Calculated results with some random noise added

Compound & Symmetry & System & Functional & Remark & Result \\
\hline
wurtzite GaN & - & nearest-neighbour configuration of Fe substituting for Ga and the Be interstitial & approximate HSE06 & - & binding energy associated with Fe_Ga(-1) + Be_i(+2) + e⁻ → Fe_Ga–Be_i(0) 1.66 eV \\
Hf0.5Zr0.5O2 in hafnia's polar orthorhombic form, with Hf and Zr in alternate (001) planes & - & Al on Zr's site next to La on Hf's site & approximate HSE06 & - & binding energy (positive if they attract) (Fermi level at the conduction band's bottom) -0.13 eV \\
InGaZnO4 & P2/m & substitutional F on the O sublattice paired with Sn replacing an In atom, an ordered alloy & approximate HSE06 & - & neutral binding energy -0.77 eV \\
rhombohedral LaAlO3 & - & N on O's site next to a vacancy of Al & approximate HSE06 & the host may rearrange around N_O–v_Al(+4); the host may rearrange around v_Al(+1) & binding energy (positive if they attract) (N_O(+3) + v_Al(+1) → N_O–v_Al(+4)) 7.22 eV \\
ferroelectric orthorhombic HfO2 & - & first-neighbour pair formed by Mg on the Hf sublattice and one Mg atom in place of a host Hf atom & approximate HSE06 & the host may rearrange around Mg_Hf–Mg_Hf(0); the host may rearrange around Mg_Hf(0) & reaction energy gain for Mg_Hf(0) + Mg_Hf(0) → Mg_Hf–Mg_Hf(0) 1.33 eV \\
α-Al2O3 & - & Cl on O's site next to a vacancy of Al & approximate HSE06 & Cl_O–v_Al(+3) can rearrange into a lower defect; Cl_O–v_Al can rearrange into a lower defect; v_Al(+2) can rearrange into a lower defect; the host may rearrange around v_Al(+2); v_Al can rearrange into a lower defect & complex binding energy, Cl_O(+1) + v_Al(+2) → Cl_O–v_Al(+3) 2.19 eV \\
hexagonal La2O3 & - & V_O vacancy next to a H_i interstitial & approximate HSE06 & a level of v_O(-1) may be missing & energy released by the reaction v_O(-1) + H_i(-1) → v_O–H_i(-2) 0.22 eV \\
bulk 2H-MoS2 & - & nearest-neighbor pair of oxygen on the sulfur site and a carbon atom occupying a sulfur site & approximate HSE06 & C_S–O_S(0) has its parts in two layers & binding energy for all-neutral constituents 0.46 eV \\
h-BN & P63/mmc & single Al atom replacing B and a single Al atom replacing B on neighbouring sites & approximate HSE06 & - & energy gain upon Al_B(0) + Al_B(0) + h⁺ → Al_B–Al_B(+1) 0.12 eV \\
low quartz (SiO2) & - & one S atom in place of a host O atom directly beside the N-on-O substitution & approximate HSE06 & - & binding energy (positive if they attract) (N_O(-1) + S_O(0) → N_O–S_O(-1)) 0.3 eV \\
diamond cubic Si & - & one Ge atom in place of a host Si atom directly beside a single C interstitial & approximate HSE06 & - & complex binding energy for total charge +1 0.13 eV \\
cubic BAs & - & vacancy left by a missing B atom in the first coordination shell of a single H interstitial & approximate HSE06 & - & energy lowering upon pairing, v_B(0) + H_i(0) → v_B–H_i(0) 2.66 eV \\